{"formula": "Ba₂F₁₀V₃", "sg": "Cm", "xc": "ML-r2SCAN+U and HSE06", "strongest infrared line wavenumber [1/cm]": 399}
{"formula": "AsNO", "sg": "C2/m", "xc": "ML-r²SCAN", "strongest infrared line wavenumber [1/cm]": 592}
{"formula": "Mn₄Ni₅O₂₁Y₈", "sg": "I4/m", "xc": "ML-r2SCAN+U and HSE06", "strongest infrared line wavenumber [1/cm]": 347}
{"formula": "In₈N₁₆Sc₇Y", "sg": "I4̄2d", "xc": "ML-r²SCAN", "strongest infrared line wavenumber [1/cm]": 448}
{"formula": "AlBa₃F₉", "sg": "Pnma", "xc": "ML-r²SCAN", "strongest infrared line wavenumber [1/cm]": 590}
{"formula": "CoORbSe", "sg": "Cmcm", "xc": "ML-r2SCAN and HSE06", "strongest infrared line wavenumber [1/cm]": 699}
{"formula": "AsBeNa", "sg": "P4/nmm", "xc": "ML-r²SCAN", "strongest infrared line wavenumber [1/cm]": 403}
{"formula": "AsLaN", "sg": "C2", "xc": "ML-r²SCAN", "strongest infrared line wavenumber [1/cm]": 492}
{"formula": "BaAg2SnTeO3", "sg": "P1", "xc": "ML-r2SCAN+rVV10 and r2SCAN", "strongest infrared line wavenumber [1/cm]": 575}
{"formula": "Ge₄K₃Li₁₂O₁₆Rb", "sg": "P1", "xc": "ML-r²SCAN", "strongest infrared line wavenumber [1/cm]": 686}
{"formula": "AsMg₂O₄Sr", "sg": "C2", "xc": "ML-r2SCAN+U and HSE06", "strongest infrared line wavenumber [1/cm]": 575}
{"formula": "MgF2", "sg": "P42/mnm", "xc": "ML-r2SCAN and HSE06", "strongest infrared line wavenumber [1/cm]": 467}